These calculated values have been blurred a little, so none is exact

Formula	Space group	Case	Functional	Remark	Binding energy (positive if they attract) (N_O(+3) + v_O(+2) → N_O–v_O(+5)) [eV]
polar orthorhombic HfO2	Pca21	1NN complex of the V_O defect with N on the O sublattice	approximate HSE06	N_O–v_O(+5) may not be converged; a level of N_O–v_O may be missing	-0.45